Values estimated by a neural network for materials that may not exist (not calculations):

Formula & Space group & Case & Method & Result \\
\hline
tetragonal zinc molybdenum nitride Zn$_{3}$MoN$_{4}$ & I$\bar{4}$2m, tetragonal & - & ML-r²SCAN & ε(0) 14.0 \\
cubic magnesium palladium silicide Mg$_{3}$Pd$_{20}$Si$_{6}$ & F$\bar{4}$3m, cubic & (111) slab & ML-RPBE & E$_{ad}$ of C using RPBE 3.38 eV \\
ZrNbSb2 & P4/mmm & - & ML-r2SCAN+rVV10 & shear modulus of elasticity 51 GPa \\
tetragonal silver yttrium fluoride AgYF$_{4}$ & I4/mcm, tetragonal & (321) slab, from the bulk band edges & ML-HSE & ionization potential (IP) 7.57 eV \\